Estimates, from a fitted model

# ML-estimated heat conductivity [W/(cm K)]; ML-estimated melting point [K]
cesium lead fluoride Cs4PbF6, 0.00430 915
Ge1 Nb2 O6, 0.0262 1547
Cl1 Er1 Fe2 O7 Pr2, 0.0332 1803
lithium yttrium lutetium fluoride LiY0.6Lu0.4F4 (I4_1/a, #88), 0.0435 1120
Al2 Au1 Ga1 K1 Mg1, 0.236 1061
BeSiAs2, 0.63 1697
Tb0.2Lu0.8AsO4, 0.070 1904
Tl-Mn-Yb compound Tl7Mn4Yb8, 0.0453 1129
cadmium tin germanide Cd8Sn3Ge, 0.226 581
Nd5Ge4PO18, 0.0227 1826
lithium lutetium oxide LiLuO2, 0.060 2225
Ag12 P4 S13, 0.00352 871
CrAs2 (Pnnm), 0.066 1308
calcium oxide Ca2O, 0.78 1619
titanium indium gallium telluride Ti3In6Ga4Te21, 0.0071 956
SnBr4O12, 0.0180 560
magnesium thallium selenide MgTl2Se2, 0.0058 974
Ir3 Si1 Zr1 (P-3, #147), 0.059 2241
Al1 Ge2 H1 O6 (P-1, #2), 0.058 1275
Si2H, 0.181 804
strontium lead oxide Sr2Pb7O16 (Pba2, #32), 0.0175 1393
rubidium indium arsenide Rb2InAs2 (Cmcm, #63), 0.0101 990
rubidium silver selenide RbAgSe, 0.0088 1096
hafnium nickel iron antimonide Hf3Ni2.95Fe0.05Sb4, 0.0286 1761
CaH4S0.9Mo0.1O6, 0.0151 725
cadmium silicide Cd2Si, 0.074 854
lithium chromium selenide LiCrSe2, 0.0175 1345
tin magnesium silicide Sn3Mg8Si, 0.0384 1129
Cs3 F3 I6 La2, 0.0066 945
lithium sodium bromide Li0.85Na0.15Br, 0.0107 784
Bi1 Br2 Cu1 Se1, 0.0069 749
yttrium gold antimonide YAuSb, 0.0195 1664